Na10H11FTe2 in P21 by ML-r²SCAN+rVV10 → hole mass 4.4 m_e
LuCuThTe4 in P4122, neutral Te vacancy, Te-rich by ML-r2SCAN meta-GGA → formation energy 3.20 eV
(111) AgRhMg3 surface in Cmcm by ML-DFT (PBEsol) → surface energy 1.19 J/m²
cubic BaF2 (111)/hexagonal WS2 (0001) by ML-r²SCAN+rVV10 with HSE06 band edges → valence offset (film less substrate) -3.69 eV